Values estimated by a neural network for materials that may not exist:

Calculations on a film of Sc5Si3 on AlGaSb2(001) with ML-r2SCAN with HSE06 band edges (remark: this method failed a lab check) yield an n-type barrier height of 0.35 eV.

With ML-r2SCAN with HSE06 band edges, we obtain for a film of ZrNi on AlP(001) (remark: this method failed a lab check) an n-type barrier height of 0.51 eV.